Estimated by a model fitted to DFT

When Mg on Al's site next to Mg on Al's site in α-Al2O3 [R-3c] is calculated with surrogate HSE06, the binding energy of the complex for neutral defects (positive = bound) is 0.46 eV.
When a germanium substitutional neighboring an interstitial vanadium atom in Si-I is calculated with surrogate HSE06, the binding energy of the complex for (Ge_Si–vanadium_i)²⁺ formed from Ge_Si⁰ + vanadium_i²⁺ (positive = bound) is 0.01 eV.
We ran ML-HSE06 on a gallium-on-indium substitution neighboring a sulfur-on-phosphorus substitution (Ga_In–S_P) in zinc-blende InP and found that its binding energy of the complex for (Ga_In–S_P)⁺ formed from Ga_In⁰ + S_P⁺ (positive = bound) is -0.03 eV.
When a silicon substitutional neighboring an interstitial potassium atom (Si_Ge–K_i) in diamond-cubic Ge is calculated with ML-predicted HSE06, the binding energy of the complex for (Si_Ge–K_i)⁺ formed from Si_Ge⁰ + K_i⁺ (positive = bound) is 0.03 eV.
When a tellurium-on-oxygen substitution neighboring an interstitial hydrogen atom (Te_O–H_i) in bixbyite In2O3 [No. 206] is calculated with estimated HSE06, the binding energy of the complex for Fermi level at the host's own trapped hole's level (positive = bound) is -1.57 eV.
We ran estimated HSE06 on a lanthanum-on-titanium substitution neighboring a tantalum-on-strontium substitution (La_Ti–Ta_Sr) in tetragonal SrTiO3 [No. 140] and found that its binding energy of the complex for (La_Ti–Ta_Sr)⁰ formed from La_Ti⁻ + Ta_Sr⁺ (positive = bound) is 0.22 eV.
We ran ML-HSE06 on an interstitial copper atom neighboring an interstitial nitrogen atom (Cu_i–N_i) in m-HfO2 and found that its binding energy of the complex for n-type limit, EF = Ec (positive = bound) is 0.13 eV.
When an interstitial cobalt atom neighboring an interstitial fluorine atom (Co_i–F_i) in A-type La2O3 is calculated with ML-predicted HSE06, the binding energy of the complex for (Co_i–F_i)⁰ formed from Co_i⁺ + F_i⁻ (positive = bound) is 0.4 eV.
We ran ML-HSE06 on a hafnium-on-boron substitution neighboring a silicon-on-boron substitution (Hf_B–Si_B) in B1 N1 [No. 216] and found that its binding energy of the complex for (Hf_B–Si_B)⁰ formed from Hf_B⁻ + Si_B⁺ (positive = bound) is 1.42 eV.
We ran surrogate HSE06 on a sulfur-on-oxygen substitution neighboring a strontium-on-silicon substitution (S_O–Sr_Si) in alpha-quartz SiO2 [No. 154] and found that its binding energy of the complex for (S_O–Sr_Si)⁻ formed from S_O⁰ + Sr_Si⁻ (positive = bound) is 2.24 eV.
We ran estimated HSE06 on a sodium substitutional neighboring an interstitial nickel atom (Na_C–Ni_i) in C [No. 227] and found that its binding energy of the complex for neutral defects (positive = bound) is 5.08 eV.
We ran ML-predicted HSE06 on Be on Zn's site next to Hf on Zn's site in ZnTe [F-43m] and found that its binding energy of the complex for (Be_Zn–Hf_Zn)⁰ formed from Be_Zn⁰ + Hf_Zn⁰ (positive = bound) is 0.17 eV.
We ran estimated HSE06 on an indium-on-germanium substitution neighboring a titanium-on-germanium substitution (In_Ge–Ti_Ge) in argutite (GeO2) and found that its binding energy of the complex for (In_Ge–Ti_Ge)⁻ formed from In_Ge⁻ + Ti_Ge⁰ (positive = bound) is 0.06 eV.
When C on As's site next to P on Al's site in zinc-blende AlAs [F-43m] is calculated with ML-estimated HSE06, the binding energy of the complex for (C_As–P_Al)⁺ formed from C_As⁻ + P_Al²⁺ (positive = bound) is 0.98 eV.
When a lithium-on-gallium substitution neighboring an yttrium-on-gallium substitution (Li_Ga–Y_Ga) in hexagonal GaN is calculated with ML-estimated HSE06, the binding energy of the complex for neutral defects (positive = bound) is 0.35 eV.
When a sulfur-on-oxygen substitution neighboring a titanium-on-zirconium substitution (S_O–Ti_Zr) in baddeleyite (ZrO2) is calculated with surrogate HSE06, the binding energy of the complex for (S_O–Ti_Zr)⁻ formed from S_O⁰ + Ti_Zr⁻ (positive = bound) is 0.59 eV.
We ran ML-predicted HSE06 on Si on Sn's site next to interstitial Mn in rutile SnO2 [P42/mnm] and found that its binding energy of the complex for neutral defects (positive = bound) is 0.8 eV.
We ran ML-estimated HSE06 on a chlorine-on-oxygen substitution neighboring a chlorine-on-oxygen substitution (Cl_O–Cl_O) in cubic Y2O3 [No. 206] and found that its binding energy of the complex for (Cl_O–Cl_O)⁺ formed from Cl_O⁰ + Cl_O⁺ (positive = bound) is 0.36 eV.
When Sr on Hf's site next to interstitial Fe in HfZrO4 [Pc] (an ordered alloy) is calculated with ML-estimated HSE06, the binding energy of the complex for (Sr_Hf–Fe_i)⁰ formed from Sr_Hf²⁻ + Fe_i²⁺ (positive = bound) is 1.06 eV.
We ran ML-estimated HSE06 on a sulfur-on-nitrogen substitution neighboring an interstitial sodium atom (S_N–Na_i) in wurtzite AlN and found that its binding energy of the complex for (S_N–Na_i)⁺ formed from S_N⁰ + Na_i⁺ (positive = bound) is 0.22 eV.
We ran ML-HSE06 on a gallium-on-silicon substitution neighboring an interstitial lithium atom (Ga_Si–Li_i) in 4H-SiC and found that its binding energy of the complex for n-type limit, EF = Ec (positive = bound) is 0.7 eV.
When an aluminum-on-magnesium substitution neighboring a manganese-on-magnesium substitution (Al_Mg–Mn_Mg) in Mg1 O1 [No. 225] is calculated with estimated HSE06, the binding energy of the complex for (Al_Mg–Mn_Mg)²⁺ formed from Al_Mg⁺ + Mn_Mg⁺ (positive = bound) is -0.29 eV.
When an interstitial carbon atom neighboring an oxygen self-interstitial (C_i–O_i) in zircon-type HfSiO4 is calculated with ML-predicted HSE06, the binding energy of the complex for (C_i–O_i)⁻ formed from C_i⁺ + O_i²⁻ (positive = bound) is 2.1 eV.
When Cl on O's site next to interstitial F in rutile TiO2 [P42/mnm] is calculated with ML-predicted HSE06, the binding energy of the complex for Fermi level at the host's own trapped hole's level (positive = bound) is 0.43 eV.
When a fluorine-on-oxygen substitution neighboring a selenium-on-oxygen substitution (F_O–Se_O) in wurtzite ZnO is calculated with ML-HSE06, the binding energy of the complex for (F_O–Se_O)⁺ formed from F_O⁺ + Se_O⁰ (positive = bound) is 0.08 eV.
When the complex formed by a Mn atom occupying a Zn lattice site and a B atom occupying a Zn lattice site in cubic ZnS is calculated with estimated HSE06, the binding energy of the complex for (B_Zn–Mn_Zn)²⁺ formed from B_Zn⁺ + Mn_Zn⁺ (positive = bound) is -0.2 eV.
When a sulfur-on-nitrogen substitution neighboring the nitrogen vacancy (S_N–V_N) in beta-Si3N4 is calculated with ML-HSE06, the binding energy of the complex for (S_N–V_N)³⁻ formed from S_N⁻ + V_N²⁻ (positive = bound) is 1.41 eV.